Calculated results with some random noise added

approximate HSE06 predicts that the N_O-S_O pair in monoclinic HfO2 (space group P21/c) (remark: N_O–S_O(+7) has rearranged away from the named sites; N_O–S_O(+7) may not be converged; the host may rearrange around N_O(+6); N_O(+6) may not be converged; S_O(+8) may not be converged; a level of N_O–S_O may be missing) has a binding energy (positive if they attract) (Fermi level at the host's own trapped hole's level) of -2.98 eV. approximate HSE06 gives a nearest-neighbor pair of N at an O site and substitutional F on the O sublattice in periclase (MgO) an energy lowering upon pairing, F_O(+1) + N_O(-1) → F_O–N_O(0) of -0.21 eV. approximate r2SCAN gives Ag(Ru) diffusing via V(Ru) in hcp Ru an energy barrier for diffusion (excluding formation) (in all three dimensions) of 2.76 eV. approximate HSE06 predicts that a nearest-neighbor pair of substitutional zirconium on the indium sublattice and a gallium atom occupying an indium site in bixbyite In2O3 has a Fermi-level-dependent binding energy at the host's own trapped hole's level of -0.08 eV.